Task: estimate the ML-r2SCAN with hybrid band edges result for ML molybdenum disulfide with an a-Lu$_2$Ti$_2$O$_7$ overlayer (remark: a learned potential made the glass; this method failed a lab check).
Answer: conduction-edge offset (Lu$_2$Ti$_2$O$_7$ relative to MoS$_2$) 1.85 eV

Q: What does ML-HSE06 give for amorphous Si$_{0.53}$La$_{0.47}$O$_x$N$_y$ (N/(N+O) = 0.37) (remark: a learned potential made the glass)?
A: The estimated E$_{gap}$ (incl. tail states) is 4.10 eV.

Task: estimate the ML-r2SCAN result for NiCuMo (No. 12).
Answer: ΔE$_f$ 0.04 eV per atom

Q: What does ML-PBEsol give for Cu7Zn4Ge (P-1)?
A: The estimated energy band gap is 0.00 eV.

Task: estimate the ML-r2SCAN result for a Zn$_3$Os gate on a-ZrO$_2$ (remark: a learned potential made the glass).
Answer: unrelaxed W$_{sep}$ 1.14 J/m2

Task: estimate the ML-r2SCAN result for TlY on amorphous SiO2 (remark: a learned potential made the glass; this method failed a lab check).
Answer: metal gate effective work function 3.46 eV

Q: What does ML-r2SCAN+rVV10 with HSE06 band edges give for a tantalum (110) coating on lithium chloride (001)?
A: The E$_c$ − E$_F$ at the interface is 3.27 eV.

Q: What does ML-r2SCAN+rVV10 give for Sr$_3$SbAs (No. 14)?
A: The bulk modulus B is 34.0 GPa.

Task: estimate the ML-r2SCAN+rVV10 with HSE06 band edges result for Au incorporated on the Mg sublattice (Au$_{\mathrm{Mg}}$) in Mg$_2$HgCdSe$_4$ (No. 121) (in the growth that favours it most) (remark: further charges may be stable).
Answer: midgap formation energy 0.95 eV

Q: What does ML-r2SCAN+rVV10 give for Ca$_3$C$_{18}$F$_2$ (No. 8)?
A: The estimated energy band gap is 0.00 eV.

Q: What does ML-HSE06 give for the (001) surface of Cs5Sb4 (Cmce) (from the bulk band edges)?
A: The E$_{vac}$ − E$_{VBM}$ is 2.14 eV.

Q: What does ML-r2SCAN+rVV10 with HSE06 band edges give for a silver (001) coating on lead fluoride (111)?
A: The E$_c$ − E$_F$ at the interface is 2.08 eV.